Estimated by a model fitted to DFT

Calculations on Hf occupying one Al site and P at a site normally held by N on neighbouring sites in wurtzite AlN with estimated HSE06 (remark: shallow levels aren't counted) yield a +2/+1 thermodynamic level (from VBM) of 0.41 eV.
Calculations on a H atom at an interstitial site beside substitutional S on the O sublattice in bixbyite In2O3 with estimated HSE06 (remark: shallow levels aren't counted) yield a transition level above valence band (+7/+5) of 0.38 eV.
Calculations on the C_O-Ti_Zr pair in HfZrO4 in Pc (an ordered alloy) with surrogate HSE06 (remark: shallow levels aren't counted) yield a ε(+6/+4) − E_V of 2.33 eV.
With ML-estimated HSE06, we obtain for Mg at a Sc site next to substitutional Ti on the Sc sublattice in cubic Sc2O3 (remark: shallow levels aren't counted) a ε(-1/-2) − E_V of 5.21 eV.
Calculations on a S_O substitution paired with Te replacing an O atom in beta-Ga2O3 in C2/m with surrogate HSE06 (remark: shallow levels aren't counted) yield a +4/+2 level relative to the VBM of 1.12 eV.
Calculations on substitutional Nb on the Hf site adjacent to Al substituting for Hf in polar orthorhombic HfO2 in Pca21 with estimated HSE06 (remark: shallow levels aren't counted) yield a thermodynamic -1/-2 level above the valence band of 4.69 eV.
With ML-estimated HSE06, we obtain for a Ni atom at an interstitial site beside a Mg atom occupying a Si site in c-Si (remark: shallow levels aren't counted) a transition level above valence band (+1/0) of 0.11 eV.
With ML-HSE06, we obtain for the Ga_Mo-Be_i pair in 2H-MoS2 in P63/mmc (remark: shallow levels aren't counted) a transition level above valence band (0/-1) of 0.52 eV.
Calculations on Ca on La's site next to Mo on Al's site in rhombohedral LaAlO3 with ML-HSE06 (remark: shallow levels aren't counted) yield a transition level above valence band (+2/+1) of 2.48 eV.
Calculations on Fe replacing a Zn atom paired with a missing O atom in wurtzite ZnO with ML-HSE06 (remark: shallow levels aren't counted) yield a +3/+2 level relative to the VBM of 0.45 eV.
Calculations on a K atom occupying a Si site paired with interstitial Cu in α-quartz SiO2 with ML-HSE06 (remark: shallow levels aren't counted) yield a (0/-1) level measured from the valence band maximum of 2.64 eV.
Calculations on C on Ti's site next to Mg on Ti's site in rutile TiO2 with estimated HSE06 (remark: shallow levels aren't counted) yield a location of ε(+1/0) above the valence band edge of 0.44 eV.
With ML-HSE06, we obtain for the Si_Al-Ti_Al pair in zinc-blende AlAs (remark: shallow levels aren't counted) a (+1/0) level measured from the valence band maximum of 1.59 eV.
Calculations on the C_Si-C_Si pair in β-Si3N4 with surrogate HSE06 (remark: shallow levels aren't counted) yield a ε(-2/-4) referenced to the valence band edge of 4.86 eV.
With surrogate HSE06, we obtain for a Be_i interstitial beside an In atom occupying a C site in C in Fd-3m (remark: shallow levels aren't counted) a position of the 0/-1 level above the VBM of 4.75 eV.
Calculations on the Ti_Y-Fe_i complex in bixbyite Y2O3 with ML-HSE06 (remark: shallow levels aren't counted) yield an energy of the +2/+1 transition above the valence band top of 3.26 eV.
Calculations on a nearest-neighbor pair of a Li interstitial and Te on the O site in baddeleyite (ZrO2) with ML-estimated HSE06 (remark: shallow levels aren't counted) yield a transition level above valence band (+3/+1) of 1.77 eV.
Calculations on F on O's site next to Ti on Al's site in θ-Al2O3 in C2/m with ML-predicted HSE06 (remark: shallow levels aren't counted) yield a (+1/0) level measured from the valence band maximum of 4.73 eV.
Calculations on the nearest-neighbour pair of the S-on-O substitution and Ga occupying one La site in hexagonal La2O3 with ML-HSE06 (remark: shallow levels aren't counted) yield a ε(0/-2) − E_V of 4.46 eV.
Calculations on a F atom at an interstitial site beside Ca in place of one C atom in 4H-SiC in P63mc with ML-estimated HSE06 (remark: shallow levels aren't counted) yield a thermodynamic charge transition level (+2/+1) from the valence band of 0.93 eV.
With ML-HSE06, we obtain for a Ba atom occupying a Sn site next to interstitial N in rutile SnO2 (remark: shallow levels aren't counted) an energy of the +1/0 transition above the valence band top of 1.45 eV.
Calculations on As on O's site next to Si on Hf's site in hafnon (HfSiO4) with ML-estimated HSE06 (remark: shallow levels aren't counted) yield a transition level for +3/+1 relative to the VBM of 2.21 eV.
With surrogate HSE06, we obtain for a nearest-neighbor pair of a Zn vacancy and La on the Zn site in zinc-blende ZnSe (remark: shallow levels aren't counted) a thermodynamic charge transition level (+1/-1) from the valence band of 0.4 eV.
Calculations on In substituting for Ga paired with vanadium at an interstitial site in GaP (gallium(III) phosphide) with ML-estimated hybrid DFT (HSE06) (remark: shallow levels aren't counted) yield an ε(+/0) − Ev of 1.67 eV.